Surrogate-model predictions

Calculations on Ta_i diffusion in carborundum (F-43m) (3C, charge state 0) with ML-r2SCAN yield a migration barrier of 1.62 eV.
With estimated HSE06, we obtain for F_i diffusion in aluminum(III) oxide (C2/m) (θ-phase, charge state +1) a migration barrier of 1.83 eV.
Calculations on migration of the Sn_Si–V_Si pair in elemental silicon (charge state +1) with ML-HSE06 yield a migration barrier of 1.68 eV.
Calculations on Ti_i diffusion in hafnium(IV) oxide (Pca2_1) (polar orthorhombic, charge state +3) with estimated r2SCAN yield a migration barrier of 2.8 eV.